Rough figures, taken from calculations and perturbed at random

Task: estimate the approximate HSE06 result for an O atom occupying a F site next to a H interstitial in fluorite CaF2.
Answer: distance of the +1/0 level below the conduction band 7.13 eV

Q: What does approximate HSE06 give for Ga replacing an In atom paired with a missing In atom in cubic In2O3 (remark: the host may rearrange around Ga_In–v_In(+1))?
A: The CBM-referenced depth of ε(+1/0) is 1.37 eV.